# Surrogate-model predictions for materials that may not exist (not calculations)

Crystal; Symmetry; Method; Bulk/shear modulus ratio
triclinic C12H12N2O3S; P-1; ML-r2SCAN+rVV10; 2.32